Fe$_{3}$BaO$_{5}$ (Cmcm, no. 63) was studied in ML-r²SCAN+U, where its widest phonon gap equals 6 cm-1.

Within ML-r²SCAN+U, Ti$_{2}$MgO$_{5}$ (P$\bar{3}$, no. 147) is found to have a widest phonon gap of 1 cm-1.

Within ML-r²SCAN, ZnDyAsO (P4/nmm, no. 129) is found to have a widest phonon gap of 67 cm-1.

Within ML-r²SCAN, Ca$_{3}$AsN$_{3}$ (Cmcm, no. 63) is found to have a widest phonon gap of 97 cm-1.

Within ML-r²SCAN, ZnUBa$_{2}$Ge$_{2}$O$_{10}$ (Pmc2$_{1}$, no. 26) is found to have a widest phonon gap of 83 cm-1.

Within ML-r²SCAN, Ag$_{2}$SiS$_{3}$ (P2$_{1}$/c, no. 14) is found to have a widest phonon gap of 80 cm-1.

PaNa$_{6}$B$_{3}$S$_{10}$ (P3$_{2}$21, no. 154) was studied in ML-r²SCAN+rVV10, where its widest phonon gap equals 246 cm-1.

Within ML-r²SCAN, W$_{2}$HoAgO$_{8}$ (P2/c, no. 13) is found to have a widest phonon gap of 44 cm-1.

Within ML-r²SCAN, CaMg2In (Fm-3m) is found to have a widest phonon gap of 12 cm-1.

Within ML-r²SCAN+rVV10, Ti5C3N (R3m) is found to have a widest phonon gap of 85 cm-1.

Nd2NiHf3 (P6/mmm) was studied in ML-r²SCAN, where its widest phonon gap equals 5 cm-1.

PtSiSeS2 (I41/amd) was studied in ML-r²SCAN+rVV10, where its widest phonon gap equals 81 cm-1.

In$_{3}$Ca$_{9}$Se$_{2}$ (C2/m, no. 12) was studied in ML-r²SCAN, where its widest phonon gap equals 7 cm-1.

ZrZnBi$_{2}$O$_{6}$ (P2$_{1}$/c, no. 14) was studied in ML-r²SCAN+U, where its widest phonon gap equals 28 cm-1.

Within ML-r²SCAN, SnGeSe$_{3}$S$_{8}$ (C2/c, no. 15) is found to have a widest phonon gap of 29 cm-1.

HgNi3S4 (Pmn21) was studied in ML-r²SCAN, where its widest phonon gap equals 29 cm-1.

Within ML-r²SCAN, Pt$_{5}$Pd (P6/mmm, no. 191) is found to have a widest phonon gap of 0 cm-1.

Within ML-r²SCAN+U, W$_{2}$MgO$_{5}$ (Cmcm, no. 63) is found to have a widest phonon gap of 6 cm-1.

YAg (Cmcm) was studied in ML-r²SCAN, where its widest phonon gap equals 0 cm-1.

UAg$_{2}$F$_{6}$ (P$\bar{6}$2m, no. 189) was studied in ML-r²SCAN+U, where its widest phonon gap equals 8 cm-1.

Within ML-r²SCAN, Ti$_{3}$Ac$_{2}$Cs$_{2}$O$_{10}$ (I4/mmm, no. 139) is found to have a widest phonon gap of 31 cm-1.

Ba2Mg(BO3)2 (C2/m) was studied in ML-r²SCAN, where its widest phonon gap equals 247 cm-1.

CrAg$_{2}$F$_{6}$ (P$\bar{1}$, no. 2) was studied in ML-r²SCAN+U, where its widest phonon gap equals 35 cm-1.

Within ML-r²SCAN, InPrBaO$_{4}$ (P2$_{1}$/c, no. 14) is found to have a widest phonon gap of 11 cm-1.